Formula, Space group, Theory, Result
MoSr3N4, "Fmm2, orthorhombic", ML-r2SCAN, electronic permittivity by r2SCAN 5.3
Mn2PN4Cl, "Pna21, orthorhombic", ML-r2SCAN+U and HSE06, electronic permittivity 4.4